Predictions of a model fitted to DFT for possibly hypothetical materials (not simulated directly):

compound, symmetry, functional, bulk over shear modulus
monoclinic LaNb2S6, C2/m, ML-r2SCAN, 2.0
Ba3Y4Mg5, P-1, ML-r2SCAN, 1.9
hexagonal Bi3Sr2, P6_3/mmc, ML-r²SCAN+rVV10, 2.9
Y2SeS2, Cm, ML-r2SCAN, 1.8
orthorhombic In2MgRh2, Imma, ML-r2SCAN, 2.2
orthorhombic Al4S7Zn, Pmn2_1, ML-r2SCAN, 1.4
tetragonal GeSe8, I4/mmm, ML-r2SCAN, 2.5
orthorhombic CaO3Sr2, Immm, ML-r2SCAN, 1.5